| crystal | symmetry | functional | result |
|---|---|---|---|
| FrRbY$_2$S$_4$ | No. 187 | ML-r2SCAN+rVV10 shifted to the HSE06 gap | Δn at 589 nm 0.07 |
| YCu$_2$CoGe | No. 194 | ML-r2SCAN meta-GGA | solar-weighted absorptance of an optically thick sample 41 % |